Neural-network predictions for real and hypothetical materials (not simulated directly)

[ML-r²SCAN] Li₆In₃Rh₃Br₈F₁₆ (space group Pnma): conduction-band effective mass = 3.2 m_0
[ML-r²SCAN] CsGaHAs₃O₁₀ (space group C2): conduction-band effective mass = 0.47 m_0